Crystal & Method & Shortest distance across [Å] \\
\hline
hexagonal Sr(0001)/tetragonal K$_{2}$HgO$_{2}$(001) interface & ML-r2SCAN+rVV10 & 2.36 \\
P6/mmm TaB2(0001) on Fd-3m La2Hf2O7(110) & ML-r2SCAN+rVV10 & 1.98 \\
tetragonal CuGaSe$_{2}$(110)/6H SiC(0001)B interface & ML-r2SCAN+rVV10 & 1.94 \\
P63/mmc Ti(10-10) on C2/m AlNbO4(20-1) & ML-r2SCAN+rVV10 & 1.97 \\